Machine-learning estimates, not calculations

1. I4/mmm NbPd3(001) on Fd-3m Fe3O4(100): ML-estimated r²SCAN+rVV10 work of separation W_sep 2.7 J m-2
2. ZrGe2 (001) on ScS (100): ML-estimated r²SCAN+rVV10 work of separation W_sep 1.5 J m-2
3. AlB2-type YSi2 (10-10) on BaWO4 (001): ML-estimated r²SCAN+rVV10 (remark: this method failed a lab check: work of separation) work of separation W_sep 0.5 J m-2
4. Bi2TeO5 (100) on LiF (100): ML-estimated r²SCAN+rVV10 work of separation W_sep 0.4 J m-2
5. NiB (010) on SrNiF6 (11-20): ML-estimated r²SCAN+rVV10 (remark: this method failed a lab check: work of separation) work of separation W_sep 1.9 J m-2
6. Zr3Al3C5 (0001) on MgCu2 (111): ML-estimated r²SCAN+rVV10 work of separation W_sep 3 J m-2
7. antifluorite-type Li2O (110)–Ce (111) interface: ML-estimated r²SCAN+rVV10 (remark: this method failed a lab check: a work of adhesion's change between two substrates) work of separation W_sep 1.4 J m-2
8. Pnnm PtGe2(010) on Cm ScAl3N4(010) [wurtzite (11-20)]: ML-estimated r²SCAN+rVV10 (remark: this method failed a lab check: work of separation) work of separation W_sep 1.7 J m-2
9. tetragonal MoO2 (101) on Ni (111): ML-estimated r²SCAN+rVV10 work of separation W_sep 2.2 J m-2
10. Pd3Sn (111) on Zn (0001): ML-estimated r²SCAN+rVV10 work of separation W_sep 2 J m-2
11. Co2FeGa (100) on Mg3NF3 (100): ML-estimated r²SCAN+rVV10 (remark: this method failed a lab check: work of separation) work of separation W_sep 2.2 J m-2
12. Ta2GaC (0001) on YGa2 (10-11): ML-estimated r²SCAN+rVV10 work of separation W_sep 3.6 J m-2
13. LuMg (100) on YSe (100): ML-estimated r²SCAN+rVV10 work of separation W_sep 1.4 J m-2
14. Cu2CdGeSe4 (001) on ZnSnP2 (100): ML-estimated r²SCAN+rVV10 work of separation W_sep 0.4 J m-2
15. P63/mmc Be(0001) on Pm-3m Ba3SnO(110): ML-estimated r²SCAN+rVV10 work of separation W_sep 1.2 J m-2
16. Cmmm Ta5B6(010) on Cmcm Zr3AlN(010): ML-estimated r²SCAN+rVV10 work of separation W_sep 5.2 J m-2